Formula, Space group, Functional, γ_surf [J m⁻²]
IrO8SbSnWZn (011) surface, P212121, ML-r²SCAN, 0.62